## tetragonal HfTaN (P4/nmm)
ML-PBEsol + SOC results
bulk resistivity at room temperature: 24 micro-ohm cm

## orthorhombic SrCaZn3(111) surface (Cmcm)
ML-DFT (r2SCAN) results
work function: 2.9 eV

## rhombohedral CsFe3(SeO4)2(OH)6 (R-3m)
ML-r²SCAN+U results
remark: without LO-TO splitting
highest-frequency Γ mode without LO–TO splitting: 3617 cm^-1

## melt-quenched amorphous Nb-Y-O (cation ratio Nb:Y = 68:32)
ML-r²SCAN+rVV10 results
remark: a learned potential made the glass
Young's modulus: 85 GPa

## melt-quenched amorphous Al-Ge-Zr-O (cation ratio Al:Ge:Zr = 63:25:12)
ML-r²SCAN+rVV10 results
remark: a learned potential made the glass
Young's modulus: 133 GPa

## CuPd(110) on a KMgF3(110) substrate
ML-r²SCAN+rVV10 with HSE06 band edges results
n-type SBH: 3.9 eV

## InAlP (In content 87.5%)/AlAsSb (Sb content 75%) interface, coherently strained to (001)-oriented GaSb
ML-HSE06 + SOC results
remark: this method failed a lab check
CBM of AlAs0.25Sb0.75 relative to In0.875Al0.125P: 0.7 eV

## R-3m CuAlO2(01-12) on top of Pm-3m SrTiO3(110), lattice match 3
ML-r²SCAN+rVV10 results
remark: this method failed a lab check
W_sep: 1.0 J/m^2

## tetragonal Ba4In2Te2Se5 (P4/mbm), Mg_In defect
ML-r²SCAN+rVV10 with HSE06 band edges results
remark: further charges may be stable
(0/1−) defect level above the top of the valence band: 0.4 eV

## AlSb/In0.625Ga0.375As0.5P0.5 interface, coherently strained to (001)-oriented ZnSe0.25Te0.75
ML-HSE06 + SOC results
remark: this method failed a lab check
CBM of In0.625Ga0.375As0.5P0.5 relative to AlSb: -0.9 eV

## PdGe deposited on c-BN(001)
ML-DFT (r2SCAN) results
interfacial energy σ: 4.8 J/m^2

## monoclinic CSb3 (C2/m)
ML-hybrid DFT (HSE06) results
estimated band gap: 0.0 eV

## CoTaTe4 in bilayer form
ML-r²SCAN+rVV10 results
remark: this method failed a lab check
work of separation W_sep: 0.36 J/m^2

## NaSbO3/Sr0.5Pb0.5Sn0.75Ge0.25O3 on PbZr0.75Ti0.25O3(001)
an ML model of a dielectric-dependent hybrid + SOC results
remark: this method failed a lab check
CBM of Sr0.5Pb0.5Sn0.75Ge0.25O3 relative to NaSbO3: 1.1 eV

## P4/mmm MnPt(001) on top of I4/mmm WSi2(101)
ML-r²SCAN+rVV10 results
remark: this method failed a lab check
W_sep: 3.8 J/m^2

## tetragonal SRh2Cu2 (P4/nmm)
ML-DFT (r2SCAN) results
estimated band gap: 0.0 eV

## monoclinic ordered TiPtSn0.5Si0.5 (Pm), As_Si defect, at the chemical potential limit most favorable to the defect
ML-r²SCAN with HSE06 band edges results
remark: further charges may be stable
formation energy for EF in the middle of the band gap: 0.0 eV

## monoclinic Sb3Al8IrO18 (P2_1/m)
ML-hybrid DFT (HSE06) results
estimated band gap: 3.5 eV

## MgTi2Zn2GeIr2 (P4/mbm)
ML-DFT (r2SCAN) results
estimated band gap: 0.0 eV

## monoclinic Ca2Rh2InSn3 (Cm)
ML-DFT (r2SCAN) results
Drude plasma frequency: 4.3 eV

## Tl(0001) on a Ta2O5(100) substrate
ML-r²SCAN+rVV10 with HSE06 band edges results
n-type SBH: 0.4 eV

## trigonal Ba2CaO3 (P-3m1)
ML-DFT (r2SCAN) results
effective hole mass: 1.6 m0

## melt-quenched amorphous indium-germanium-antimony-selenium (13 at.% In, 40 at.% Ge, 21 at.% Sb and 26 at.% Se)
ML-r²SCAN+rVV10 results
remark: a learned potential made the glass
energy of formation ΔEf: -0.1 eV/atom

## rhombohedral GaSiSe3(10-10) surface (R-3)
ML-r²SCAN+rVV10 results
γ_surf: 0.3 J/m^2

## MgZnO (Mg content 12.5%)/MgZnO (Mg content 18.75%) interface, coherently strained to (10−10)-oriented GaN
ML-HSE06 + SOC results
remark: this method failed a lab check
VBM of Mg0.125Zn0.875O relative to Mg0.1875Zn0.8125O: 0.1 eV

## tetragonal Pr2Nd3Al5Si3Au10(103) surface (P4/nmm)
ML-RPBE results
energy of sulfur adsorption with the revised Perdew–Burke–Ernzerhof (RPBE) functional: -2.0 eV

## Nb2Si3Pt8Rh (I4/mmm), (100) surface
ML-DFT (r2SCAN) results
work function: 5.0 eV

## Hf4CaBi2 (I4/mcm)
ML-r²SCAN+rVV10 results
compression modulus: 72 GPa

## rhombohedral Zr3C2Te (R-3m)
ML-DFT (r2SCAN) results
shear modulus μ: 111 GPa

## tetragonal Ca2La2Mg4ScCu2(201) surface (P4_2/mnm)
ML-DFT (r2SCAN) results
work function: 3.1 eV

## Dy2CdS4 (Pnma), Li on Cd's site
ML-r²SCAN with HSE06 band edges results
remark: further charges may be stable; 4f levels left out
(0/1−) defect level above the top of the valence band: 0.4 eV

## Pt2SbAl (Fm-3m), neutral Sb vacancy, Sb-rich
ML-DFT (r2SCAN) results
E_f: -0.1 eV